V2N(102) slab in Pbcn by ML-r2SCAN => electron work function 3.47 eV